Compound  Symmetry  Method  Remark  Maximum zone-center phonon frequency (no LO-TO splitting) [cm^-1]
tetragonal As3GaTl2  No. 119  ML-r2SCAN+rVV10  without LO-TO splitting  231